Estimates from a network trained on simulations for known or invented materials (not first-principles results).

Calculations on tetragonal La-Mg-Pd compound LaMg2Pd9 (P4/mmm) with ML-DFT-r2SCAN yield a heat of formation of -0.56 eV/atom. Calculations on rhombohedral La-Lu-In compound LaLuIn4 (R-3m) with ML-r2SCAN+rVV10 yield a heat of formation of -0.54 eV/atom. With ML-DFT-r2SCAN, we obtain for rhombohedral Li2Lu2GeIrS8 (R-3) a heat of formation of -1.27 eV/atom. With ML-DFT-r2SCAN, we obtain for Zr2WPt (P4/mmm) a heat of formation of -0.52 eV/atom.